a-Te<sub>56</sub>As<sub>20</sub>Ga<sub>10</sub>Si<sub>8</sub>Se<sub>6</sub>
functional: ML-HSE06
remark: a learned potential made the glass
predicted gap without tail states: 1.49 eV

a-Al<sub>0.68</sub>Si<sub>0.29</sub>Ta<sub>0.03</sub>O<sub>1.32</sub>N<sub>0.23</sub>
functional: ML-HSE06
remark: a learned potential made the glass
predicted electronic gap counting tail states: 4.52 eV